Q: What does ML-r2SCAN+rVV10 give for the neutral O vacancy in Mo<sub>2</sub>GdCsO<sub>8</sub> (Pccm) (μ_O at the O-rich limit)?
A: The change in net magnetic moment is 0.01 μB.

Q: What does ML-r²SCAN give for the neutral Ga vacancy in ordered Ga<sub>0.25</sub>Al<sub>0.75</sub>N (Pmn2<sub>1</sub>) (μ_Ga at the Ga-rich limit)?
A: The change in net magnetic moment is 3.15 μB.

Task: estimate the ML-r²SCAN result for the neutral Sn vacancy in SnCdO<sub>3</sub> (R3c) (μ_Sn at the Sn-rich limit).
Answer: change in net magnetic moment 0.01 μB

Q: What does ML-r²SCAN give for the neutral Ru vacancy in Ru<sub>5</sub>TaTi<sub>4</sub> (P4/mmm) (μ_Ru at the Ru-rich limit)?
A: The change in net magnetic moment is 0.00 μB.

Q: What does ML-r2SCAN+rVV10 give for a neutral Cr vacancy in Cr(SH)S (Pnma) (Cr-rich)?
A: The change in net magnetic moment is -4.10 μB.

Q: What does ML-r²SCAN give for the neutral Co vacancy in GaMoCo<sub>2</sub> (Fm-3m) (μ_Co at the Co-rich limit)?
A: The change in net magnetic moment is -2.95 μB.

Task: estimate the ML-r²SCAN result for a neutral Rh vacancy in VRh4 (I4/m) (Rh-rich).
Answer: change in net magnetic moment 0.01 μB

Q: What does ML-r2SCAN+rVV10 give for the neutral S vacancy in Pb<sub>3</sub>Ti<sub>4</sub>Sc<sub>8</sub>SrS<sub>24</sub> (P-42m) (μ_S at the S-rich limit)?
A: The change in net magnetic moment is 0.00 μB.

Task: estimate the ML-r²SCAN result for the neutral S vacancy in Cs<sub>2</sub>S (C2/m) (μ_S at the S-rich limit).
Answer: change in net magnetic moment -0.01 μB

Q: What does ML-r²SCAN give for the neutral S vacancy in Nb<sub>4</sub>P<sub>6</sub>N<sub>12</sub>S (I-43m) (μ_S at the S-rich limit)?
A: The change in net magnetic moment is -0.01 μB.

Task: estimate the ML-r2SCAN+rVV10 result for the neutral H vacancy in C<sub>14</sub>H<sub>8</sub>Ir<sub>2</sub>N<sub>6</sub>O (C2/c) (μ_H at the H-rich limit).
Answer: change in net magnetic moment 1.03 μB

Q: What does ML-r²SCAN give for a neutral La vacancy in LaSiIn (P-62m) (La-rich)?
A: The change in net magnetic moment is -0.01 μB.

Task: estimate the ML-r²SCAN result for a neutral Ge vacancy in SrGeN2 (I-42d) (Ge-rich).
Answer: change in net magnetic moment 0.01 μB

Task: estimate the ML-r²SCAN result for the neutral Ca vacancy in Ru<sub>7</sub>Ca<sub>2</sub>O<sub>18</sub> (P-1) (μ_Ca at the Ca-rich limit).
Answer: change in net magnetic moment 0.05 μB

Task: estimate the ML-r²SCAN result for a neutral Sr vacancy in YSrGa (Pnma) (Sr-rich).
Answer: change in net magnetic moment 0.00 μB

Task: estimate the ML-r²SCAN result for a neutral Ba vacancy in BaIr2Li2 (P4/mmm) (Ba-rich).
Answer: change in net magnetic moment -0.01 μB